# Learned estimates of DFT results (not calculations)

[ML-DFT-r2SCAN] Tl7Sc9O24 (P-1, #2): widest gap in the phonon density of states = 0 cm^-1